Read every value below as a machine-learned estimate of what the stated method would give, not as a calculation or measurement. Some random noise has been added.

Within the ML-estimated r2SCAN approximation, the interface segregation energy (referenced to the dopant inside the semiconductor, negative if the best interface site attracts it) for S at an interstitial site at an interface site in the PdSi/Si(110) stack (remark: an idealized interface) takes the value -2.74 eV.
The ML-estimated r2SCAN value of the interface segregation energy for an interstitial Sc atom at the Si(110) face beneath a layer of La (remark: an idealized interface) is -1.9 eV.
Evaluating the interface segregation energy for N occupying one Si site at the plane of contact between ScZn12 and Si(111) (remark: an idealized interface) with ML-estimated r2SCAN gives -1.7 eV.
The predicted interface segregation energy (lowest-energy interface site minus semiconductor bulk site) for a single Cl interstitial located at the Si(001)/ScRh boundary (remark: an idealized interface), using ML-estimated r2SCAN, is about -2.3 eV.
ML-estimated r2SCAN | an interstitial F atom where amorphous Ti0.8Zr0.2O2 meets Ge(001) (remark: an idealized interface; a learned potential made the glass) | segregation energy (final minus initial energy as the dopant leaves the semiconductor interior for the best interface site) | about -1.4 eV
ML-estimated r2SCAN segregation energy per dopant atom for an interface between YCu5 (relaxed from COD 2106139) and Si(001) containing substitutional Te (remark: an idealized interface): -1.8 eV.
In the case of a single Be atom replacing Si at the buried interface of PdGe-covered Si(111) (remark: an idealized interface), the segregation energy from ML-estimated r2SCAN is -2.0 eV.
Next is the Y5Sn3/Si(001) interface with an extra H atom between lattice sites (remark: an idealized interface), where ML-estimated r2SCAN puts the bulk-to-interface transfer energy (dopant energy at the best interface site minus that in the semiconductor) at -1.39 eV.
Estimated interfacial segregation energy (energy at the preferred interface site, taking the semiconductor interior as zero) for the Pd_i defect in the interfacial region of LaGe/Si(110) (remark: an idealized interface) (ML-estimated r2SCAN): about -1.53 eV.
